Learned estimates of DFT results for known or invented materials (not simulated directly).

P4SiSnZn2 (I-4), silicon-site arsenic (AsSi) by ML-r²SCAN with HSE06 band edges (remark: further charges may be stable) => transition level above valence band (+1/0) 1.40 eV
BaCe2O6Sr (Pmc2_1), oxygen-site fluorine (FO) by ML-r²SCAN with HSE06 band edges (remark: further charges may be stable) => transition level above valence band (+1/0) 3.14 eV
Cd4SSe3 (Pmn2_1), selenium antisite on the cadmium site (SeCd) by ML-HSE06 (remark: further charges may be stable) => transition level above valence band (+1/0) 0.51 eV
copper indium oxide (CuInO2) (P6_3/mmc), hydrogen interstitial defect (H_i) by ML-r²SCAN with HSE06 band edges (remark: further charges may be stable) => transition level above valence band (+1/0) 0.98 eV
Lu2Ge2O7 (Pnma), I on O's site by ML-HSE06 (remark: further charges may be stable) => transition level above valence band (+1/0) 4.26 eV
K3NiS2 (R-3c), S vacancy by ML-HSE06 (remark: further charges may be stable) => transition level above valence band (+1/0) 1.06 eV
Ge7Si25 (P1), germanium-site phosphorus (PGe) by ML-r²SCAN with HSE06 band edges (remark: further charges may be stable) => transition level above valence band (+1/0) 1.03 eV
As3HoLa2O12 (I4), oxygen monovacancy (VO) by ML-r²SCAN with HSE06 band edges (remark: further charges may be stable; 4f levels left out) => transition level above valence band (+1/0) 2.03 eV
magnesium metatitanate (MgTiO3) (R3c), hydrogen interstitial defect (H_i) by ML-DD-RSH-CAM (remark: further charges may be stable) => transition level above valence band (+1/0) 4.73 eV
As2CuGa3Te2 (P-4m2), copper-site magnesium (MgCu) by ML-r²SCAN+rVV10 with HSE06 band edges (remark: further charges may be stable) => transition level above valence band (+1/0) 0.94 eV
Br3ErO9 (P2_1/c), oxygen monovacancy (VO) by ML-r²SCAN with HSE06 band edges (remark: further charges may be stable; 4f levels left out) => transition level above valence band (+1/0) 1.89 eV
diantimony pentoxide (Sb2O5) (P2_12_12_1), antimony-site tellurium (TeSb) by ML-DD-RSH-CAM (remark: further charges may be stable) => transition level above valence band (+1/0) 3.94 eV
KLi2O2Rb (Pcca), lithium antisite on the potassium site (LiK) by ML-r²SCAN with HSE06 band edges (remark: further charges may be stable) => transition level above valence band (+1/0) 0.71 eV
spinel magnesium scandium sulfide, sulfur-site phosphorus (PS) by ML-r²SCAN with HSE06 band edges (remark: further charges may be stable) => transition level above valence band (+1/0) 0.91 eV
Bi2O7Sr2 (Imma), oxygen-site carbon (CO) by ML-r²SCAN with HSE06 band edges (remark: further charges may be stable) => transition level above valence band (+1/0) 1.90 eV
Hf2Ho2O7 (C2/m), hafnium monovacancy (VHf) by ML-HSE06 (remark: further charges may be stable; 4f levels left out) => transition level above valence band (+1/0) 1.84 eV
Cu2ZnSiS4 (I-42m), Eu on Zn's site by ML-r²SCAN with HSE06 band edges (remark: further charges may be stable) => transition level above valence band (+1/0) 0.59 eV
AsBaLi (P-6m2), arsenic-site selenium (SeAs) by ML-r²SCAN+rVV10 with HSE06 band edges (remark: further charges may be stable) => transition level above valence band (+1/0) 1.14 eV
BrH3Mg2 (R-3m), hydrogen monovacancy (VH) by ML-r²SCAN+rVV10 with HSE06 band edges (remark: further charges may be stable) => transition level above valence band (+1/0) 3.22 eV
Cu2BeSnSe4 (I-4), Ga on Be's site by ML-HSE06 (remark: further charges may be stable) => transition level above valence band (+1/0) 1.20 eV
As4MgSn2Zn (I-4), magnesium-site aluminum (AlMg) by ML-r²SCAN+rVV10 with HSE06 band edges (remark: further charges may be stable) => transition level above valence band (+1/0) 0.96 eV
Y6Be2ZnSe12 (Fd-3m), Y on Be's site by ML-HSE06 (remark: further charges may be stable) => transition level above valence band (+1/0) 1.37 eV
silver tetracyanoaurate (AgAu(CN)4) (Pbcn), nitrogen monovacancy (VN) by ML-r²SCAN+rVV10 with HSE06 band edges (remark: further charges may be stable) => transition level above valence band (+1/0) 1.21 eV
zinc orthostannate (Zn2SnO4) (I-42d), zinc interstitial (Zn_i) by ML-HSE06 (remark: further charges may be stable) => transition level above valence band (+1/0) 2.80 eV
Ag3NaS2 (I4132), N on S's site by ML-HSE06 (remark: further charges may be stable) => transition level above valence band (+1/0) 0.28 eV
barium hexathiohypodiphosphate (Ba2P2S6) (P2_1/c), sulfur-site fluorine (FS) by ML-HSE06 (remark: further charges may be stable) => transition level above valence band (+1/0) 1.94 eV
C3O3N2 (Cmcm), F on O's site by ML-r²SCAN with HSE06 band edges (remark: further charges may be stable) => transition level above valence band (+1/0) 1.48 eV
AlAs8In7 (F-43m), aluminum-site silicon (SiAl) by ML-HSE06 (remark: further charges may be stable) => transition level above valence band (+1/0) 0.70 eV
SrHfO3 (I4/mcm), Cu on Sr's site by ML-HSE06 (remark: further charges may be stable) => transition level above valence band (+1/0) 0.86 eV
CdNaRbTe2 (Cmc2_1), cadmium-site indium (InCd) by ML-HSE06 (remark: further charges may be stable) => transition level above valence band (+1/0) 1.69 eV
GaIn7O12 (C2/c), hydrogen interstitial defect (H_i) by ML-r²SCAN with HSE06 band edges (remark: further charges may be stable) => transition level above valence band (+1/0) 2.65 eV
Cd3S2Se (Fdd2), cadmium-site indium (InCd) by ML-r²SCAN+rVV10 with HSE06 band edges (remark: further charges may be stable) => transition level above valence band (+1/0) 1.86 eV